# Neural-network predictions for possibly hypothetical materials (not simulated directly)

At the ML-r²SCAN level, Hf13U7C15N3 in #8 shows an E_f of -0.94 eV per atom.

At the ML-r²SCAN level, Sc3GaSi3Ge in Cmcm shows an E_f of -0.66 eV per atom.

At the ML-r²SCAN level, Ba2Hf2Si3O12 in #198 shows an E_f of -3.41 eV per atom.

At the ML-r²SCAN level, Y3Al34Fe4Os2 in #164 shows an E_f of -0.32 eV per atom.